NbIr/CdS(10-10) interface by ML-r2SCAN with HSE06 band edges (remark: this method failed a lab check) => n-type barrier height 0.11 eV
RhSi(111) [P213] contact on MgTe2(100) [Pa-3] by ML-r2SCAN+rVV10 with HSE06 band edges (remark: this method failed a lab check) => n-type barrier height 1.13 eV
NaEu6Ag2IrCl23 (P2/m) by ML-r2SCAN+rVV10 => estimated bandgap 0.00 eV
Al0.375Ga0.625As0.8125Sb0.1875/In0.625Ga0.375As0.125P0.875 heterojunction (substrate: InAs(110)) by ML-HSE06 with spin–orbit coupling (remark: this method failed a lab check) => conduction band step from Al0.375Ga0.625As0.8125Sb0.1875 to In0.625Ga0.375As0.125P0.875 -0.19 eV
interface between Ag(111) and SnO2(101) (rutile type) by ML-r2SCAN+rVV10 (remark: this method failed a lab check) => work of interfacial separation per unit area 1.28 J m⁻²
amorphous Si0.53Ti0.47O2 by ML-r2SCAN+rVV10 (remark: a learned potential made the glass) => elastic modulus (E) 71 GPa
amorphous As71Se23Te6 by ML-HSE06 (remark: a learned potential made the glass) => estimated band gap (tail states excluded) 1.74 eV
BiCu2F6 (C2/m), (011) surface by ML-r2SCAN => E_vac − EF 5.50 eV